Surrogate-model predictions

Pt3Ge(112)/AlN(10-10) by ML-r2SCAN+rVV10 with HSE06 band edges (remark: this method failed a lab check) -> n-type SBH 3.36 eV
ZrRh3(110)/KInTe2(100) by ML-r2SCAN+rVV10 with HSE06 band edges (remark: this method failed a lab check) -> n-type SBH 0.35 eV
YB6(111)/Pd3P2S8(0001) by ML-r2SCAN+rVV10 with HSE06 band edges (remark: this method failed a lab check) -> n-type SBH 0.32 eV
Ti2O3(0001)/RbO(011) by ML-r2SCAN+rVV10 with HSE06 band edges (remark: this method failed a lab check) -> n-type SBH 1.56 eV
AlB2(0001)/SiO2(100) [P41212] by ML-r2SCAN+rVV10 with HSE06 band edges (remark: this method failed a lab check) -> n-type SBH 2.94 eV
PtCoO2(01-12)/RbSmS2(10-14) by ML-r2SCAN+rVV10 with HSE06 band edges (remark: this method failed a lab check; 4f levels left out) -> n-type SBH 1.46 eV
Pt3Te4(0001)/Ca2SnO4(010) by ML-r2SCAN+rVV10 with HSE06 band edges (remark: this method failed a lab check) -> n-type SBH 1.88 eV
Fm-3m YB12(100) on P-4m2 InGaAs2(100) [zincblende (110)] by ML-r2SCAN+rVV10 with HSE06 band edges (remark: this method failed a lab check) -> n-type SBH -0.01 eV
NbPd3(112)/RbDyO2(10-14) by ML-r2SCAN+rVV10 with HSE06 band edges (remark: this method failed a lab check; 4f levels left out) -> n-type SBH 1.49 eV
TiAlN2(001) [rock salt (100)]/cubic HfO2(110), fit 2 by ML-r2SCAN+rVV10 with HSE06 band edges (remark: this method failed a lab check) -> n-type SBH 0.88 eV
NbSe2(0001)/Cu2CdSiTe4(001) by ML-r2SCAN+rVV10 with HSE06 band edges (remark: this method failed a lab check) -> n-type SBH 0.96 eV
Bi(01-12)/OsSi(100) by ML-r2SCAN+rVV10 with HSE06 band edges (remark: this method failed a lab check) -> n-type SBH 0.71 eV
ScRh3(100)/Zr3GeO8(101) by ML-r2SCAN+rVV10 with HSE06 band edges (remark: this method failed a lab check) -> n-type SBH 1.60 eV
Ir2P(110)/HfSiO4(110), fit 2 by ML-r2SCAN+rVV10 with HSE06 band edges (remark: this method failed a lab check) -> n-type SBH 3.00 eV
Fd-3m ZrMo2(110) on P21/c La2Si2O7(011) by ML-r2SCAN+rVV10 with HSE06 band edges (remark: this method failed a lab check) -> n-type SBH 2.51 eV
Hf3Ge(100)/Si2N2O(010), fit 3 by ML-r2SCAN+rVV10 with HSE06 band edges (remark: this method failed a lab check) -> n-type SBH 3.35 eV
Pm-3m HoTl(100) on Fm-3m MgO(100) by ML-r2SCAN+rVV10 with HSE06 band edges (remark: this method failed a lab check; 4f levels left out) -> n-type SBH 1.48 eV
hexagonal C(0001)/Bi2GeTe4(0001) by ML-r2SCAN+rVV10 with HSE06 band edges (remark: this method failed a lab check) -> n-type SBH -0.26 eV
HoAs(100)/BeO2H2(001) by ML-r2SCAN+rVV10 with HSE06 band edges (remark: this method failed a lab check; 4f levels left out) -> n-type SBH 2.09 eV
Mg(0001)/BaMg2P2(0001) by ML-r2SCAN+rVV10 with HSE06 band edges (remark: this method failed a lab check) -> n-type SBH 0.37 eV
I4/mmm Gd2BiO2(001) on Pa-3 RuS2(100) by ML-r2SCAN+rVV10 with HSE06 band edges (remark: this method failed a lab check; 4f levels left out) -> n-type SBH 0.06 eV
AuZn(110)/SnO2(100) by ML-r2SCAN+rVV10 with HSE06 band edges (remark: this method failed a lab check) -> n-type SBH -0.31 eV
TaC(100)/SrMg2Bi2(0001) by ML-r2SCAN+rVV10 with HSE06 band edges (remark: this method failed a lab check) -> n-type SBH 0.59 eV
Fm-3m Pb(110) on Pm-3m BaSnO3(100) by ML-r2SCAN+rVV10 with HSE06 band edges (remark: this method failed a lab check) -> n-type SBH -0.28 eV